These calculated values have been blurred a little, so none is exact

{"formula": "monoclinic ZrO2", "sg": "P2_1/c, No. 14", "case": "O monovacancy adjacent to a Ta-on-Zr substitution", "xc": "approximate DFT-HSE06", "binding energy of the complex for (Ta_Zr-V_O)′′′ from Ta_Zr× + V_O′ + 2 e⁻ (> 0 is attractive) [eV]": 0.77}